Machine-learning estimates, not calculations

Q: What does estimated r²SCAN+rVV10 give for nickel monoaluminide (110)/zirconium carbide (110) (remark: this method has passed no lab check, and failed one on pairs that react)?
A: The work of separation is 3.51 J/m².

Q: What does estimated r²SCAN+rVV10 give for CaPtO₃(110) [Cmcm] with a titanium(0001) [P6₃/mmc] overlayer (remark: this method failed a lab check: work of separation)?
A: The work of separation is 8.08 J/m².

Task: estimate the estimated r²SCAN+rVV10 result for Cmcm Hf3AlN(001) on Im-3m V(110).
Answer: work of separation 4.01 J/m²

Task: estimate the estimated r²SCAN+rVV10 result for potassium chloride (110) [Fm3̄m] with a CdZnTe₂(100) [P4̄m2] [zincblende (110)] overlayer.
Answer: work of separation 0.5 J/m²

Q: What does estimated r²SCAN+rVV10 give for VIr₃(110) [Pm3̄m] with a hafnium dodecaboride (100) [Fm3̄m] overlayer?
A: The work of separation is 5.37 J/m².

Q: What does estimated r²SCAN+rVV10 give for Ba₃GeO(010) [Pnma] with a SRO(010) [Pnma] overlayer (remark: this method failed a lab check: work of separation)?
A: The work of separation is 2.34 J/m².

Task: estimate the estimated r²SCAN+rVV10 result for zinc diphosphide (001) [P4₃2₁2] with a Nb₃Pt(110) [Pm3̄n] overlayer (remark: this method failed a lab check: work of separation).
Answer: work of separation 2.36 J/m²

Task: estimate the estimated r²SCAN+rVV10 result for indium phosphide (111)A [F4̄3m] with a palladium ditelluride (0001) [P3̄m1] overlayer (remark: this method failed a lab check: work of separation).
Answer: work of separation 0.86 J/m²

Q: What does estimated r²SCAN+rVV10 give for Ta₂Ni(110) [I4/mcm] with a titanium disilicide (010) [Cmcm] overlayer?
A: The work of separation is 4.88 J/m².

Task: estimate the estimated r²SCAN+rVV10 result for P63/mmc Nb2GaC(0001) on I4/mcm CoSn2(101).
Answer: work of separation 3.43 J/m²

Task: estimate the estimated r²SCAN+rVV10 result for iridium(111)/platinum silicide (011) (remark: this method has passed no lab check, and failed one on pairs that react).
Answer: work of separation 3.58 J/m²

Task: estimate the estimated r²SCAN+rVV10 result for Pca21 HfO2(100) on Fm-3m CaTe(100).
Answer: work of separation 0.59 J/m²

Q: What does estimated r²SCAN+rVV10 give for potassium bromide (100) [Fm3̄m] with a LaMg(110) [Pm3̄m] overlayer (remark: this method failed a lab check: work of separation)?
A: The work of separation is 0.3 J/m².

Q: What does estimated r²SCAN+rVV10 give for iridium(001)/calcium stannate (001) (remark: this method failed a lab check: a work of adhesion's change between two substrates)?
A: The work of separation is 2.24 J/m².

Q: What does estimated r²SCAN+rVV10 give for iridium triarsenide (110) [Im3̄] with a copper indium diselenide (101) [I4̄2d] overlayer?
A: The work of separation is 1 J/m².

Q: What does estimated r²SCAN+rVV10 give for titanium dioxide (101) [I4₁/amd] with a lanthanum aluminate (112̄0) [R3̄c] overlayer?
A: The work of separation is 1.43 J/m².